ML-r²SCAN predicts that amorphous Hf$_{18}$As$_{18}$S$_{38}$Se$_{26}$ (remark: a learned potential made the glass) has a DC dielectric constant of 12.7.
ML-r2SCAN with HSE06's shift predicts that amorphous 78.7SiO$_{2}$-6.6Y$_{2}$O$_{3}$-12MgO-2.7P$_{2}$O$_{5}$ (mol%) (remark: a learned potential made the glass; this method failed a lab check) has a predicted optical gap E$_{opt}$ from Tauc extrapolation of 6.72 eV.
ML-r²SCAN predicts that a film of Ir$_{2}$Si on InGaP$_{2}$ (110) has an interfacial energy of 0.69 J/m^2.
ML-r²SCAN gives the KNa$_{2}$AlO$_{3}$(001) surface (Pnma) (from the bulk band edges) an ionization energy of 3.41 eV.
ML-r²SCAN gives the ordered In$_{0.5}$Ga$_{0.5}$Te(11$\bar{2}$0) surface (P6$_{3}$mc) a surface energy of 0.45 J/m^2.
ML-DD-RSH-CAM with spin-orbit coupling gives LaBe2B3O8 (P21) a predicted E$_{gap}$ of 9.47 eV.
ML-r²SCAN gives amorphous Co$_{57}$Ta$_{43}$ (remark: a learned potential made the glass; the modulus is about 15% above a fully relaxed glass's) a Young modulus of 163 GPa.
ML-HSE predicts that substitutional N on the O site (NO) in DyOF (R$\bar{3}$m) (remark: further charges may be stable; 4f levels left out) has a transition level ε(-1/0) measured from the VBM of 2.42 eV.